Machine-learning estimates, not calculations

formula, symmetry, system, functional, remark, result
α-quartz SiO2, P3221, As on O's site next to As on Si's site, ML-HSE06, -, association energy for As_O⁻ + As_Si⁺ -> (As_O-As_Si)⁰ (positive means attraction) 3.36 eV
monoclinic HfO2, P21/c, C on O's site next to Fe on Hf's site, estimated HSE06, shallow levels aren't counted, (-/0) CTL above the VBM 3.73 eV
4H-SiC, -, "Y_i diffusion, charge state +1", ML-r2SCAN, -, migration barrier 2.42 eV
diamond-cubic Si, -, "La_i diffusion, charge state +1", surrogate r2SCAN, -, migration barrier 1.48 eV
theta-Al2O3, -, W_Al-As_O, ML-estimated HSE06, -, association energy for As_O⁰ + W_Al²⁺ -> (As_O-W_Al)²⁺ (positive means attraction) 1.9 eV
HfSiO4, I41/amd, Sc on Hf's site next to interstitial Na, surrogate HSE06, shallow levels aren't counted, (0/+) CTL above the VBM 0.13 eV
cubic In2O3, -, Be_i-Zn_In, ML-predicted HSE06, -, association energy for Zn_In⁰ + Be_i²⁺ -> (Zn_In-Be_i)²⁺ (positive means attraction) 0.69 eV
h-BN, P63/mmc, Sb on B's site next to Sc on B's site, ML-HSE06, shallow levels aren't counted, (2-/-) CTL above the VBM 5.05 eV
monoclinic Ga2O3, -, N_O-Ag_Ga, surrogate HSE06, -, association energy for Ag_Ga²⁻ + N_O⁻ -> (Ag_Ga-N_O)³⁻ (positive means attraction) -1.08 eV
diamond-cubic Ge, Fd-3m, P on Ge's site next to interstitial Li, estimated HSE06, shallow levels aren't counted, (0/2+) CTL above the VBM 0.55 eV
BeO, P63mc, "Pt migration by the interstitial mechanism, wurtzite, charge +2", ML-estimated r2SCAN, -, migration barrier 1.65 eV
monoclinic ordered Hf0.5Zr0.5O2, No. 7, "Re_Hf-P_Hf, alloy with ordered site occupancy", estimated HSE06, shallow levels aren't counted, (2+/3+) CTL below the CBM 2.83 eV